Learned estimates of DFT results

TiCr4Y4BaO15 (Cmmm) was studied in ML-r²SCAN+U, where its separation of the two highest valence bands in the VBM spin channel equals 0.007 eV.
RbGdMo2O8 (Pmmm) was studied in ML-r²SCAN, where its separation of the two highest valence bands in the VBM spin channel equals 0.012 eV.
Within ML-r²SCAN+U, SnCoBa2O6 (Fm-3m) is found to have a separation of the two highest valence bands in the VBM spin channel of 0.002 eV.
Within ML-r²SCAN, PbCrBaO6 (P-31c) is found to have a separation of the two highest valence bands in the VBM spin channel of 0.004 eV.
Within ML-r²SCAN+U, CoSnV2O8 (P21/m) is found to have a separation of the two highest valence bands in the VBM spin channel of 0.015 eV.
Within ML-r²SCAN+rVV10, MnRbP (P4/nmm) is found to have a separation of the two highest valence bands in the VBM spin channel of 0.001 eV.
CoRb3F6 (P-1) was studied in ML-r²SCAN+U, where its separation of the two highest valence bands in the VBM spin channel equals 0.006 eV.
Within ML-r²SCAN+U, SrCr3AgPdO8 (P-1) is found to have a separation of the two highest valence bands in the VBM spin channel of 0.124 eV.
VNbBa2O6 (P-1) was studied in ML-r²SCAN+U, where its separation of the two highest valence bands in the VBM spin channel equals 0.030 eV.
Ni2MnMg2Ba2F19 (P21/c) was studied in ML-r²SCAN+U, where its separation of the two highest valence bands in the VBM spin channel equals 0.002 eV.
CrGaSe3 (Pnma) was studied in ML-r²SCAN+rVV10, where its separation of the two highest valence bands in the VBM spin channel equals 0.002 eV.
Within ML-r²SCAN, Rb5CoO2Se (P4/mmm) is found to have a separation of the two highest valence bands in the VBM spin channel of 0.005 eV.
AlNiMg30O32 (P4/mmm) was studied in ML-r²SCAN+U, where its separation of the two highest valence bands in the VBM spin channel equals 0.866 eV.
LaCu2O4 (C2/c) was studied in ML-r²SCAN, where its separation of the two highest valence bands in the VBM spin channel equals 0.247 eV.
Within ML-r²SCAN+U, TiNiZnO4 (Imma) is found to have a separation of the two highest valence bands in the VBM spin channel of 0.078 eV.
Fe5Zr3K5S13 (P1) was studied in ML-r²SCAN, where its separation of the two highest valence bands in the VBM spin channel equals 0.187 eV.